formula	theory	remark	unrelaxed work of adhesion [J/m²]
largely disordered BaLa on amorphous ZrO2 with 4.5 O/nm² between them	ML-r²SCAN	a learned potential made the glass	3.90
IrLu–amorphous HfSiO$_4$ interface	ML-r²SCAN	a learned potential made the glass	2.24
largely disordered Al$_3$Pt–amorphous ZrO$_2$ interface	ML-r²SCAN	a learned potential made the glass	2.54
crystalline Mo3WC4 on amorphous HfSiO4	ML-r²SCAN	a learned potential made the glass	0.74
ScV–amorphous Al$_2$O$_3$ interface, interfacial oxygen 4.5 nm⁻²	ML-r²SCAN	a learned potential made the glass	3.14
Bi$_3$Ta–amorphous HfSiO$_4$ interface	ML-r²SCAN	a learned potential made the glass	0.14
MoPt–amorphous SiO$_2$ interface	ML-r²SCAN	a learned potential made the glass	0.96
VZr–amorphous Al$_2$O$_3$ interface	ML-r²SCAN	a learned potential made the glass	3.62
crystalline V$_3$AlC$_4$–amorphous HfSiO$_4$ interface	ML-r²SCAN	a learned potential made the glass	1.00
Ta$_3$Pd–amorphous Al$_2$O$_3$ interface	ML-r²SCAN	a learned potential made the glass	2.45
Os$_3$Ru–amorphous Al$_2$O$_3$ interface, interfacial oxygen 4.5 nm⁻²	ML-r²SCAN	a learned potential made the glass	1.62
NbBe–amorphous SiO$_2$ interface	ML-r²SCAN	a learned potential made the glass	2.25
W3Pb on amorphous HfO2	ML-r²SCAN	a learned potential made the glass	0.52
crystalline ZrV–amorphous ZrO$_2$ interface, interfacial oxygen 7 nm⁻²	ML-r²SCAN	a learned potential made the glass	3.32
Sb$_3$Ti–amorphous ZrO$_2$ interface	ML-r²SCAN	a learned potential made the glass	0.87
V3Mg on amorphous Al2O3	ML-r²SCAN	a learned potential made the glass	1.94
Ir$_3$Mg–amorphous HfO$_2$ interface, interfacial oxygen 2 nm⁻²	ML-r²SCAN	a learned potential made the glass	3.23
Sb$_3$Zr–amorphous Al$_2$O$_3$ interface	ML-r²SCAN	a learned potential made the glass	0.49
crystalline Ta$_3$ScN$_4$–amorphous Al$_2$O$_3$ interface, interfacial oxygen 4.5 nm⁻²	ML-r²SCAN	a learned potential made the glass	4.26
ReIr on amorphous HfO2	ML-r²SCAN	a learned potential made the glass	2.29
TiZr–amorphous Al$_2$O$_3$ interface	ML-r²SCAN	a learned potential made the glass	3.97
Cd3Pd on amorphous SiO2	ML-r²SCAN	a learned potential made the glass	0.13
ReTi–amorphous HfO$_2$ interface, interfacial oxygen 2 nm⁻²	ML-r²SCAN	a learned potential made the glass	3.83
Mn$_3$Ru–amorphous SiO$_2$ interface	ML-r²SCAN	a learned potential made the glass	1.11
crystalline Ba3Ta on amorphous HfSiO4	ML-r²SCAN	a learned potential made the glass	2.77
crystalline Hf$_3$TiC$_4$–amorphous HfO$_2$ interface	ML-r²SCAN	a learned potential made the glass	1.95
Ir3W on amorphous ZrO2 with 2 O/nm² between them	ML-r²SCAN	a learned potential made the glass	2.73
crystalline Rh$_3$Ti–amorphous ZrO$_2$ interface	ML-r²SCAN	a learned potential made the glass	2.92
PdW–amorphous Al$_2$O$_3$ interface, interfacial oxygen 7 nm⁻²	ML-r²SCAN	a learned potential made the glass	1.81
La$_3$Mg–amorphous ZrO$_2$ interface, interfacial oxygen 4.5 nm⁻²	ML-r²SCAN	a learned potential made the glass	4.03
crystalline MoTiC$_2$–amorphous Al$_2$O$_3$ interface	ML-r²SCAN	a learned potential made the glass	0.94
crystalline GaAlC$_2$–amorphous Al$_2$O$_3$ interface, interfacial oxygen 2 nm⁻²	ML-r²SCAN	a learned potential made the glass	2.63